Estimates for ideal, clean interfaces

crystal  method  remark  work of separation W_sep [J/m2]
ditantalum nitride (11-2-1) [P-31m]/Mg2PN3(100) [Cmc2_1] interface  ML-estimated r²SCAN+rVV10  this method failed a lab check: work of separation  1.47
indium bismuthide (001) [P4/nmm]/thallium bromide (100) [Pm-3m] interface  ML-estimated r²SCAN+rVV10  this method failed a lab check: work of separation  0.22
Fm-3m Co(100) on R-3m RbLuSe2(10-14)  ML-estimated r²SCAN+rVV10  this method failed a lab check: work of separation  1.02
chromium(110) [Im-3m]/indium niobate (010) [P2/c] interface  ML-estimated r²SCAN+rVV10  this method failed a lab check: work of separation  2.57
niobium phosphide (103) [I4_1md]/RbO(011) [Immm] interface  ML-estimated r²SCAN+rVV10  this method failed a lab check: work of separation  0.5
Fm-3m Cs2GeF6(110) on F-43m BeS(110)  ML-estimated r²SCAN+rVV10  -  0.33
niobium nitride (10-12) [P-6m2]/manganese antimonide (10-10) [P6_3/mmc] interface  ML-estimated r²SCAN+rVV10  -  2.87
P42/mnm Ti2N(110) on Im-3m Nb(100)  ML-estimated r²SCAN+rVV10  -  3.71
MoSi-terminated trimolybdenum silicide (001) (A15 structure) with a silver(001) overlayer  ML-estimated r²SCAN+rVV10  this method has passed no lab check, and failed one on pairs that react  2.31
Fm-3m TiN(100) on R-3c Ni3C(10-14)  ML-estimated r²SCAN+rVV10  -  2.85
Co2FeAl(110) [Fm-3m]/germanium dioxide (100) [P4_2/mnm] interface  ML-estimated r²SCAN+rVV10  this method failed a lab check: work of separation  1.45
tantalum(111) [Im-3m]/FeCo(110) [Pm-3m] interface  ML-estimated r²SCAN+rVV10  -  4.34